| formula | symmetry | functional | net magnetic moment [μB/atom] |
|---|---|---|---|
| Cs3RbCaCr3I12 | R-3 | ML-r²SCAN+rVV10 | 0.62 |
| RuY₂MnO₆ | P2₁/c | ML-DFT (PBEsol) | 0.00 |